ML-HSE06 gives a (112) slab of CaSb₂F₁₂ [P1̄] (from the bulk band edges) an ionization potential of 12.06 eV.